Estimates, from a fitted model

# ML-estimated Debye temperature [kelvin]; ML-estimated bulk modulus [GPa]; ML-estimated highest optical mode frequency [meV]; ML-estimated melting point [kelvins]
Dy2Ir2S7 (dysprosium iridium sulfide): 299 113 48 1744
MgPd4Sr intermetallic: 262 105 32 1526
TbMgNi4: 351 128 40 1505
Ba4P2O: 206 42.3 42 1491
CoZrB5 (cobalt zirconium boride): 804 227 120 2293
Cs2Fe2S2OF2: 207 26.5 81 1018
Tb0.95Sc0.05RuSi (terbium scandium ruthenium silicide): 315 113 44 1907
BaNi5As3 (barium nickel arsenide): 311 109 34 1401
KRh2Pt2 intermetallic: 260 138 31 1547
LaSi12Ru4: 553 168 58 1794
TaNi5: 402 219 36 1701
La12MnO20 (lanthanum manganese oxide): 377 119 76 2232
Ta2V3.43Si0.57 (tantalum vanadium silicide): 368 200 52 2201
Tb4Y6O15 (terbium yttrium oxide): 441 147 76 2518
CaCr2Ge2O8: 503 106 110 1806
LaHfNb intermetallic: 169 66 22 1566